A fitted model's guesses for real and hypothetical materials (not simulated directly):

We ran ML-r²SCAN+rVV10 on rhombohedral Yb$_8$PtC$_2$N$_2$ (space group R$\bar{3}$m) and found that its elastic constant (C13) is 36 GPa. We ran ML-r2SCAN meta-GGA on hexagonal S$_2$PdAl$_3$ (space group P6$_3$/mmc) and found that its elastic constant (C13) is 63 GPa. We ran ML-r2SCAN meta-GGA on orthorhombic YInSn (space group Cmcm) and found that its elastic constant (C13) is 44 GPa. When tetragonal Mo$_2$InFeIr$_2$Al$_2$ (space group I$\bar{4}$m2) is calculated with ML-r2SCAN meta-GGA, the elastic constant (C13) is 170 GPa. We ran ML-r2SCAN meta-GGA on monoclinic Sr$_3$Be$_4$Si$_2$ (space group C2/m) and found that its elastic constant (C13) is 22 GPa. We ran ML-r2SCAN meta-GGA on tetragonal Ca$_2$Er$_4$Mg$_6$Co$_3$ (space group P4/mmm) and found that its elastic constant (C13) is 32 GPa. When rhombohedral BMo$_8$P$_3$N$_6$ (space group R$\bar{3}$) is calculated with ML-r2SCAN meta-GGA, the elastic constant (C13) is 179 GPa. When rhombohedral MgInNTe (space group R3m) is calculated with ML-r²SCAN+rVV10 and r²SCAN, the elastic constant (C13) is 40 GPa. When Mg2CuAuN (space group P4/mmm) is calculated with ML-r2SCAN meta-GGA, the elastic constant (C13) is 68 GPa. When Ba3CaO4 (space group C2/c) is calculated with ML-r2SCAN meta-GGA, the elastic constant (C13) is 52 GPa. We ran ML-r2SCAN meta-GGA on orthorhombic CaZrN$_2$ (space group Pnma) and found that its elastic constant (C13) is 77 GPa. When La2IrAl (space group P4/mmm) is calculated with ML-r2SCAN meta-GGA, the elastic constant (C13) is 54 GPa.